Approximate values from a learned model for known or invented materials (not calculations):

Calculations on BaSnO3/KSbO3 on SrTiO3(001) with an ML model of a dielectric-dependent hybrid + spin-orbit coupling (remark: this method failed a lab check) yield a valence-band edge of BaSnO$_{3}$ above that of KSbO$_{3}$ of 0.0 eV.

Calculations on Nb2O2(S2O5)(SO3)2 (Pc) with ML-DFT (r2SCAN) yield a formation enthalpy of -1.8 eV atom⁻¹.

With ML-r²SCAN+rVV10 with HSE06 band edges, we obtain for 1L antimonene in contact with TiSe$_{2}$ (remark: this method failed a lab check) an n-SBH of 1.6 eV.

With ML-DFT (r2SCAN), we obtain for La$_{2}$YNi$_{2}$B$_{2}$N$_{3}$ (Cm, #8) a G of 74 GPa.